Crystal; Space group; Method; Static ε_r
CoFeNbCa3O8; P21; ML-r2SCAN+U and HSE06; 24.6